# Surrogate-model predictions for possibly hypothetical materials (not simulated directly)

According to ML-r2SCAN, chalcopyrite BeSnP$_{2}$ has a largest longitudinal piezoelectric voltage constant of 3 mV m/N.
According to ML-r2SCAN, SrGaOP (Pca2$_{1}$) has a largest longitudinal piezoelectric voltage constant of 43 mV m/N.
According to ML-r²SCAN+rVV10 and r²SCAN, SeOF$_{2}$ (P2$_{1}$) has a largest longitudinal piezoelectric voltage constant of 316 mV m/N.
According to ML-r²SCAN+rVV10 and r²SCAN, Li$_{3}$TaSe$_{4}$ (P$\bar{4}$3m) has a largest longitudinal piezoelectric voltage constant of 156 mV m/N.